Machine-learning estimates for materials that may not exist (not calculations).

InNb3O9 (30-1) surface in P21, monoclinic, from the bulk band edges / ML-r2SCAN / ionization energy: 8.01 eV
Sr2HfTe4 (010) surface in Pbam, orthorhombic, from the bulk band edges / ML-r2SCAN / ionization energy: 4.74 eV
Mg4RuO6 (11-20) surface in R-3c, rhombohedral, from the bulk band edges / ML-r2SCAN / ionization energy: 3.49 eV
Na5TaWS8 (101) surface in P-4, tetragonal, from the bulk band edges / ML-r²SCAN+rVV10 / ionization energy: 5.40 eV